Machine-learning estimates, not calculations

ML-HSE06 gives a nearest-neighbor pair of an extra, interstitial N atom and Mo replacing a B atom in h-BN [P63/mmc] (remark: shallow levels aren't counted) a 0/-1 ionization level above the VBM of 3.25 eV. ML-estimated HSE06 predicts that H at an interstitial site immediately neighbouring interstitial Cu in α-quartz SiO2 [P3221] (remark: shallow levels aren't counted) has a transition level above valence band (+2/0) of 3.42 eV. ML-HSE06 predicts that a single Ba atom replacing Al adjacent to K substituting for Al in theta-Al2O3 (remark: shallow levels aren't counted) has a transition level above valence band (-1/-2) of 2.39 eV. surrogate HSE06 predicts that an extra, interstitial carbon atom beside tantalum at a hafnium site in hafnon, HfSiO4 (remark: shallow levels aren't counted) has a location of ε(-2/-3) above the valence band edge of 6.39 eV. estimated HSE06 gives Te on Ge's site next to a vacancy of Ge in germanium (remark: shallow levels aren't counted) a location of ε(-1/-2) above the valence band edge of 0.43 eV. ML-predicted HSE06 gives boron at a gallium site next to a gallium vacancy in monoclinic Ga2O3 (remark: shallow levels aren't counted) a transition level above valence band (-1/-2) of 1.96 eV. estimated HSE06 gives the As_Hf-O_i pair in monoclinic HfO2 (remark: shallow levels aren't counted) a transition level above valence band (+2/+1) of 0.81 eV. ML-estimated HSE06 gives the 1NN complex of the C_La substitutional defect with Cu occupying one La site in hexagonal La2O3 (remark: shallow levels aren't counted) a thermodynamic charge transition level (+2/+1) from the valence band of 0.68 eV. ML-estimated HSE06 gives S on O's site next to a vacancy of O in Hf0.5Zr0.5O2 in hafnia's polar orthorhombic form, with Hf and Zr in alternate (001) planes (remark: shallow levels aren't counted) a +6/+4 level relative to the VBM of 1.12 eV. ML-HSE06 predicts that a Cl atom occupying a C site paired with F in place of one C atom in C [Fd-3m] (remark: shallow levels aren't counted) has a 0/-1 thermodynamic level (from VBM) of 3.95 eV. estimated HSE06 gives Cd on Ge's site next to Ti on Ge's site in quartz-type GeO2 (remark: shallow levels aren't counted) an energy of the +1/0 transition above the valence band top of 0.73 eV. estimated HSE06 gives Sn on Ge's site next to Ta on Si's site in SiGe, ordered as zinc blende (the real alloy is random) (remark: shallow levels aren't counted) a +1/0 level, VBM-referenced of 0.75 eV. ML-predicted HSE06 gives the As_Si-Na_i complex in silicon (remark: shallow levels aren't counted) a +2/0 level, VBM-referenced of 0.87 eV. ML-HSE06 predicts that a nearest-neighbor pair of a H interstitial and P on the O site in cubic Sc2O3 [Ia-3] (remark: shallow levels aren't counted) has a ε(0/-2) − E_V of 4.55 eV. ML-predicted HSE06 predicts that the Cd_In-Li_In pair in zinc-blende InP [F-43m] (remark: shallow levels aren't counted) has a ε(0/-1) above the valence band maximum of 0.27 eV. ML-estimated HSE06 hybrid DFT predicts that a defect pair of Ta replacing Zr and vanadium at an interstitial site in monoclinic ZrO2 [P2_1/c, #14] (remark: shallow levels aren't counted) has a transition level above valence band (+2/+1) of 3.79 eV. ML-HSE06 predicts that a single La atom replacing Zn in the first coordination shell of the O monovacancy in crystalline InGaZnO4, with Ga and Zn ordered in rows (remark: shallow levels aren't counted) has a ε(+3/+1) referenced to the valence band edge of 2.18 eV. ML-predicted HSE06 predicts that a nearest-neighbor pair of a Ni_i interstitial and interstitial N in wurtzite GaN (remark: shallow levels aren't counted) has an energy of the 0/-1 transition above the valence band top of 2.58 eV. ML-predicted HSE06 gives the nearest-neighbour pair of Ga on the Zn sublattice and one Be atom in an interstitial position in wurtzite ZnO (remark: shallow levels aren't counted) a E(+3/+1) − E_VBM of 2.35 eV. ML-HSE06 gives In on Zn's site next to Nb on Zn's site in zinc-blende ZnSe (remark: shallow levels aren't counted) a thermodynamic +1/0 level above the valence band of 2.01 eV. ML-predicted HSE06 gives Se on O's site next to W on In's site in c-In2O3 (remark: shallow levels aren't counted) a thermodynamic +5/+3 level above the valence band of 0.5 eV. ML-HSE06 predicts that the Ga_W-V_Se pair in bulk 2H-WSe2 (remark: shallow levels aren't counted) has a transition level above valence band (0/-1) of 0.59 eV. surrogate HSE06 predicts that the nearest-neighbour pair of Mg on the Ti sublattice and Nb on the Ti sublattice in rutile TiO2 (remark: shallow levels aren't counted) has a -1/-2 level relative to the VBM of 3.23 eV. ML-estimated HSE06 predicts that the B_Ga-S_Sb pair in zinc-blende GaSb (remark: shallow levels aren't counted) has a transition level above valence band (+1/-1) of 0.61 eV.